Compound & Space group & Theory & Remark & Result \\
\hline
crystalline HfTi electrode on a-HfO₂, interfacial oxygen 4.5 nm⁻² & - & ML-DFT-r2SCAN & a learned potential made the glass & work per unit area to separate the interface without relaxation 3.70 J/m^2 \\
Hg₀.₄₃₇₅Mg₀.₅₆₂₅S₀.₅Se₀.₅/Al₀.₅Ga₀.₅As₀.₂₅Sb₀.₇₅ interface on InP(001) & - & ML-HSE06 + SOC & this method failed a lab check & CBO (second layer − the first layer) 0.99 eV \\
Ca₂As₂O₇ & No. 14 & ML-r2SCANh & without LO-TO splitting & highest Γ-point phonon frequency 973 cm-1 \\
Dy₄Ir₇Ge₆ & No. 229 & ML-r2SCAN, quasi-harmonic to first order & - & mean linear thermal expansion coefficient at 300 K from r2SCAN 8.8 ppm/K \\